AuGa2 (Fd-3m), (100) surface | ML-RPBE | adsorption energy of OH by RPBE -0.22 eV
amorphous As25Ga46Te29 | ML-r²SCAN+D3 (remark: a learned potential made the glass) | formation energy -0.26 eV/atom
BaMn2SbP (Cmcm), (310) surface | ML-r²SCAN | surface energy 0.68 J/m²
Y2CuNiO5 (P2/c), (10-1) surface | ML-r²SCAN+U | ionization potential 5.09 eV
CFe2O6Zn (R3), interstitial zinc diffusion, ion charge: 2, path: the easiest | ML-HSE06 on a learned potential's paths | migration barrier 0.74 eV
AgBa2P4Ru2(100) surface (Aem2) | ML-r²SCAN | surface energy 0.67 J/m²
Fe4GaLi3O9(010) surface (C2/c) | ML-r²SCAN+rVV10 | ionization potential 5.17 eV
NiSi2 (111)/1L-SnS | ML-r²SCAN+rVV10 with HSE06 band edges (remark: this method failed a lab check) | electron barrier 1.02 eV
Yb2Fe3O7 (P63/mmc) | ML-HSE06 | estimated band gap 0.16 eV
HfN4Sr2Ti(102) surface (P4/nmm) | ML-r²SCAN | surface energy 1.32 J/m²
amorphous SiO2/HfO2 with an oxide layer of 50% Ho and 50% Lu | ML-r²SCAN (remark: a learned potential made the glass; this method failed a lab check; the HfO2 is largely crystalline) | threshold shift -0.287 V
C10H14O3Se (P1) | ML-r²SCAN+rVV10 | mean electron mass 5.3 electron masses
Mg2O6TaY (P21/c), nitrogen atom occupying an oxygen lattice site | ML-DD-RSH-CAM (remark: further charges may be stable) | transition level above valence band (0/-1) 3.24 eV
GaHgSbTe (R3m), copper in an interstitial position | an ML model of the study of a defect (r²SCAN+rVV10, against HSE06's band edges) (remark: further charges may be stable) | defect's formation energy in mid-gap, under the growth that favours it 0.83 eV
FeIn8Y2 (P4/mmm) | ML-r²SCAN | plasma frequency 3.34 eV
amorphous lead-arsenic-selenium-sulfur (18 at.% Pb, 13 at.% As, 62 at.% Se and 7 at.% S) | ML-r²SCAN (remark: a learned potential made the glass) | static dielectric constant 18.2
Ca2FLa2NaP2 (I4/mmm) | ML-r²SCAN | bulk modulus 53 GPa
amorphous Ta48Fe19B33 | ML-r²SCAN (remark: a learned potential made the glass) | formation energy -0.18 eV/atom
C13H16N4O4S (P-1) | ML-HSE06 | estimated band gap 3.47 eV
BiCa3O (Pm-3m), interstitial oxygen diffusion, path: the easiest | ML-r²SCAN+rVV10 on a learned potential's paths | migration barrier 0.84 eV
Ir on diamond(111) | ML-r²SCAN with HSE06 band edges (remark: this method failed a lab check) | electron barrier 4.51 eV
B2CaO5Zn (I-4) | ML-PBE0 (remark: without LO-TO splitting) | top optical phonon 1270 cm⁻¹
ordered Zn0.75Cd0.25Se (I-42m), selenium interstitial | ML-r²SCAN with HSE06 band edges (remark: further charges may be stable) | transition level above valence band (+1/0) 0.39 eV
Ge2MoO6(110) surface (C2/c), from the bulk band edges | ML-r²SCAN+U | ionization potential 6.15 eV
Cu2O4Sn (Imma), interchange of one Sn atom and one Cu atom, charge: 0 | ML-r²SCAN | energy to exchange two nearby atoms 0.99 eV
NaSi4Sr3(111) surface (Pmm2) | ML-RPBE | adsorption energy of H by RPBE -0.41 eV
C9H11AlO2Se (R-3) | ML-r²SCAN+rVV10 | energy of formation -0.29 eV per atom
Ac3AlMn2N4(11-20) surface (P63mc) | ML-PBEsol | surface energy 1.11 J/m²
Ir4ScZn8 (I4/mmm) | ML-r²SCAN | estimated band gap 0.00 eV
Br5Fr2INb (I4mm) | ML-r²SCAN+rVV10 | mean electron mass 2.06 electron masses
Au (110)/1L-arsenene | ML-r²SCAN+rVV10 with HSE06 band edges (remark: this method failed a lab check) | electron barrier 0.65 eV
P2Sr2Zn(100) surface (Cmc21) | ML-r²SCAN | ionization potential 3.69 eV